ML estimates for materials that may not exist (not first-principles results).

Cs3NaRe2N6 (Cc), (10-1) surface by ML-DFT (r2SCAN) → γ_surf 0.37 J/m²
La3SnO (Cmmm) by ML-DFT (r2SCAN) → ρ(300 K) 81 μΩ-cm
Zn15NiO16 (P1) by ML-hybrid DFT (HSE06) → estimated energy band gap 1.98 eV
C31 Si33 (#215), H_i defect by ML-DD-RSH-CAM (remark: further charges may be stable) → (1+/0) charge transition level above the VBM 1.81 eV
Ag2HgGeSe3Te (Cm) by ML-HSE06 with spin-orbit coupling where it matters, averaged at 300 K, over all directions → average effective mass of holes with the HSE06 hybrid functional 0.53 mₑ
Nb4Fe3Si5 (Amm2), neutral Nb vacancy, Nb-rich by ML-DFT (r2SCAN) → formation enthalpy 2.52 eV
R-3m LaCuO2(01-12) on I-42m Cu2CdGeSe4(001) by ML-r2SCAN+rVV10 with HSE06 band edges → valence band lineup (LaCuO2 measured from Cu2CdGeSe4) -1.13 eV
Mg0.8Al0.2O1.1/InGaAs2 interface by ML-r2SCAN with hybrid band edges (remark: a learned potential made the glass; this method failed a lab check) → electron injection barrier 2.45 eV
non-crystalline As43Si16Te41 by ML-hybrid DFT (HSE06) (remark: a learned potential made the glass) → estimated E_gap (excl. tail states) 1.57 eV
C12H11BiO2S (#2) by ML-r2SCAN+rVV10 → estimated energy band gap 2.67 eV
N8 Na1 Sr3 Zr4 (#166) by ML-DFT (PBEsol) → ρ(300 K) 84 μΩ-cm
non-crystalline Hf0.56Y0.44OxNy (N/(N+O) = 0.4) by ML-r2SCAN+rVV10 (remark: a learned potential made the glass) → density ρ 7.73 g/cc